Estimates, from a fitted model

# ML-estimated volume per atom [Å³]; ML-estimated Debye characteristic temperature [K]; ML-estimated bulk modulus [GPa]; ML-estimated indentation hardness [GPa]
Zr3O0.15Sn0.85N0.86 is 17.79 310 146 8.3
CaSrBa2Sb2S is 34.8 210 35.2 1.93
Tm6Rb3ClO10 is 16.93 320 90 5.3
Zr0.25V0.75Nb is 17.23 270 154 3.87
NH6SnC2OF3 is 10.29 240 15.4 1.29
Pd2Cs3F7 is 21.8 160 21.4 1.50
Li4AuC6O2F3 is 12.12 290 30.1 2.62
MnLiRbGe4O10 is 14.08 380 71 5.2
MoLi3CsO5 is 14.24 320 44.6 3.31
P2_1/c PrNaSe2O8 is 13.87 340 62 3.08
Cs2SN12 is 18.05 200 17.8 1.28
InLi4SbTe3O12 is 13.29 330 52 3.58
NbMn is 14.40 430 165 7.2
Ce0.12La0.88I0.75Br2.25 is 33.5 160 28.2 0.99
Ni2SmP2 is 14.32 410 133 5.1
Pd5AuI2 is 19.31 160 83 1.63
MnH12C16S4N2O8 is 12.19 250 13.9 1.87
Al0.9In0.1Sb is 29.4 280 55 3.75
AlBaGeBr is 29.0 230 37.3 2.72
MnTa2Co2O8 is 11.35 420 156 7.7
CoH4C2N8O2 is 10.98 330 20.5 1.97
Cd2B5BrO9 is 10.74 490 124 7.1
K2Ba2Be2SnF14 is 14.62 290 36.2 1.74
CoO7TaZn3 is 10.80 430 172 8.4